ML estimates for possibly hypothetical materials.

Q: What does ML-DFT-r2SCAN give for Pd₃Sn on an InAlAs₂(001) substrate?
A: The interfacial energy γ is 0.58 J/m2.

Q: What does ML-DFT-r2SCAN give for YRh on F-terminated diamond(110)?
A: The interfacial energy γ is -4.99 J/m2.

Task: estimate the ML-DFT-r2SCAN result for TiIr on an O-terminated diamond(110) substrate.
Answer: interfacial energy γ -3.62 J/m2

Q: What does ML-DFT-r2SCAN give for La₃In on an O-terminated diamond(001) substrate?
A: The interfacial energy γ is -6.10 J/m2.

Task: estimate the ML-DFT-r2SCAN result for Y2C on Ga2AsSb(110).
Answer: interfacial energy γ -1.32 J/m2

Task: estimate the ML-DFT-r2SCAN result for VCoSi on an AlGaN₂(10-10) substrate.
Answer: interfacial energy γ 2.59 J/m2

Task: estimate the ML-DFT-r2SCAN result for Pd₃Pb on a CdSe(10-10) substrate.
Answer: interfacial energy γ 0.58 J/m2

Q: What does ML-DFT-r2SCAN give for Mn₅Ge₃ on a Si(110) substrate?
A: The interfacial energy γ is 2.36 J/m2.